These calculated values have been blurred a little, so none is exact

monoclinic HfO2 [P21/c], In on Hf's site next to Nb on Hf's site | approximate HSE06 hybrid DFT | trap level Et − Ev (-/2-): 4.62 eV
4H-SiC, nitrogen–fluorine complex (N_i–F_C) | approximate HSE06 hybrid DFT (remark: F_C–N_i can rearrange into a lower defect; N_i can rearrange into a lower defect) | complex binding energy for neutral defects (positive means attraction): 3.75 eV